| Compound | Space group | Functional | n_max − n_min |
|---|---|---|---|
| ScK3F6 | P21/c | ML-r2SCAN meta-GGA | 0.00 |